NaBrF2 (space group R-3m) by ML-r2SCAN shifted to the HSE06 gap => real part of the refractive index at 589 nm with the electric field perpendicular to c 1.42
Na5GdW4O16 (space group I41/a) by ML-r2SCAN shifted to the HSE06 gap => real part of the refractive index at 589 nm with the electric field perpendicular to c 1.86
BaPr2NiS5 (space group I4/mcm) by ML-r2SCAN shifted to the HSE06 gap => real part of the refractive index at 589 nm with the electric field perpendicular to c 2.97
HgPb2(CO3)2F2 (space group R-3m) by ML-r2SCAN+rVV10 shifted to the HSE06 gap => real part of the refractive index at 589 nm with the electric field perpendicular to c 2.05
Tl2BaClF5 (space group I4mm) by ML-r2SCAN+rVV10 shifted to the HSE06 gap => real part of the refractive index at 589 nm with the electric field perpendicular to c 1.79
RbNaMoF6 (space group P-31c) by ML-r2SCAN+U shifted to the HSE06 gap => real part of the refractive index at 589 nm with the electric field perpendicular to c 1.46
PbZnHgF6 (space group P-31c) by ML-r2SCAN shifted to the HSE06 gap => real part of the refractive index at 589 nm with the electric field perpendicular to c 1.72
LiHoO2 (space group I41/amd) by ML-r2SCAN+U shifted to the HSE06 gap => real part of the refractive index at 589 nm with the electric field perpendicular to c 1.88
MgRuTeO6 (space group P42nm) by ML-r2SCAN shifted to the HSE06 gap => real part of the refractive index at 589 nm with the electric field perpendicular to c 2.39
Mg5Bi2Sb8 (space group I4122) by ML-r2SCAN+rVV10 shifted to the HSE06 gap => real part of the refractive index at 589 nm with the electric field perpendicular to c 4.78
RbLiMoF6 (space group I422) by ML-r2SCAN+U shifted to the HSE06 gap => real part of the refractive index at 589 nm with the electric field perpendicular to c 1.52
KMg(CO3)F (space group P-62m) by ML-r2SCAN shifted to the HSE06 gap => real part of the refractive index at 589 nm with the electric field perpendicular to c 1.53